Rough figures, taken from calculations and perturbed at random

* monoclinic HfO₂ in P2₁/c, no. 14, Cu–La defect pair (Cuᵢ–La_Hf): approximate HSE06 (0/2-) charge transition level above the VBM 5.32 eV